1. a-Ge0.5Ta0.3Al0.2O1.62N0.29: an ML model of a learned potential volumetric mass density 4.79 g/cm^3